Machine-learning estimates, not calculations

Im-3m Fe(110) on Fm-3m NaF(100)
functional: ML-r2SCAN+rVV10
remark: this method failed a lab check: work of separation
ideal work of separation: 0.35 J m⁻²

Fm-3m Ag(100) on Ima2 Sr2In2O5(100)
functional: ML-r2SCAN+rVV10
remark: this method failed a lab check: work of separation
ideal work of separation: 1.39 J m⁻²